ML estimates for known or invented materials (not simulated directly).

[ML-r²SCAN+rVV10] La₂O₃(0001)/Ca(001) interface (remark: this method failed a lab check): work of separation = 0.8 J/m²
[ML-r²SCAN+rVV10] La₂SiO₅(100)/NiAl(110) interface (remark: this method failed a lab check): work of separation = 1.1 J/m²